Estimated by a model fitted to DFT

cubic Y2O3 [Ia-3], complex of Fe at an interstitial site and a S-on-O substitution (Fe_i–S_O) by surrogate HSE06 hybrid DFT (remark: shallow levels aren't counted) => (+2/+1) charge transition level above the VBM 2.34 eV
zincblende SiGe, complex of a N-on-Si substitution and a Ga-on-Ge substitution (N_Si–Ga_Ge), an ordered alloy by ML-HSE06 hybrid DFT (remark: shallow levels aren't counted) => (0/−1) charge transition level above the VBM 0.89 eV
wurtzite BeO [P63mc], complex of a Te-on-O substitution and an In-on-Be substitution (Te_O–In_Be) by ML-predicted HSE06 hybrid DFT (remark: shallow levels aren't counted) => (+4/+3) charge transition level above the VBM 0.1 eV
4H-SiC [P63mc], complex of interstitial Si and an As-on-Si substitution (Si_i–As_Si) by estimated HSE06 hybrid DFT (remark: shallow levels aren't counted) => (+2/+1) charge transition level above the VBM 1.59 eV
wurtzite GaN [P63mc], complex of a Na-on-Ga substitution and a Cd-on-Ga substitution (Na_Ga–Cd_Ga) by ML-predicted HSE06 hybrid DFT (remark: shallow levels aren't counted) => (+1/0) charge transition level above the VBM 0.1 eV
Si2N2O [Cmc21], N on O's site next to interstitial Si by ML-predicted HSE06 hybrid DFT (remark: shallow levels aren't counted) => (+2/+1) charge transition level above the VBM 0.54 eV
cassiterite (SnO2), complex of a Te-on-O substitution and a Se-on-O substitution (Te_O–Se_O) by estimated HSE06 hybrid DFT (remark: shallow levels aren't counted) => (+6/+4) charge transition level above the VBM 0.36 eV
monoclinic ZrO2 [P21/c], complex of a Ti-on-Zr substitution and a Be-on-Zr substitution (Ti_Zr–Be_Zr) by ML-HSE06 hybrid DFT (remark: shallow levels aren't counted) => (0/−2) charge transition level above the VBM 1.47 eV
diamond (C), Ge-vacancy complex (V_C–Ge_C) by ML-HSE06 hybrid DFT (remark: shallow levels aren't counted) => (0/−1) charge transition level above the VBM 1.85 eV
HfO2 [Pca21], Nb on Hf's site next to interstitial Cu by ML-HSE06 hybrid DFT (remark: shallow levels aren't counted) => (+1/0) charge transition level above the VBM 4.12 eV
2H-WSe2, complex of a Ta-on-W substitution and a Fe-on-W substitution (Ta_W–Fe_W) by surrogate HSE06 hybrid DFT (remark: shallow levels aren't counted) => (0/−1) charge transition level above the VBM 0.17 eV
zircon-type HfSiO4, complex of Be at an interstitial site and a Ge-on-Hf substitution (Be_i–Ge_Hf) by surrogate HSE06 hybrid DFT (remark: shallow levels aren't counted) => (+2/0) charge transition level above the VBM 3.46 eV
bixbyite In2O3 [Ia-3], Te on O's site next to Zr on In's site by ML-estimated HSE06 hybrid DFT (remark: shallow levels aren't counted) => (+5/+3) charge transition level above the VBM 0.51 eV
zincblende ZnSe, complex of a Ti-on-Zn substitution and an In-on-Zn substitution (Ti_Zn–In_Zn) by surrogate HSE06 hybrid DFT (remark: shallow levels aren't counted) => (+2/+1) charge transition level above the VBM 1.23 eV
antiferrodistortive SrTiO3, complex of a Fe-on-Ti substitution and an As-on-O substitution (Fe_Ti–As_O) by surrogate HSE06 hybrid DFT (remark: shallow levels aren't counted) => (−1/−2) charge transition level above the VBM 2.2 eV
wurtzite ZnO [P63mc], complex of a Fe-on-Zn substitution and a F-on-O substitution (Fe_Zn–F_O) by surrogate HSE06 hybrid DFT (remark: shallow levels aren't counted) => (+2/+1) charge transition level above the VBM 1.02 eV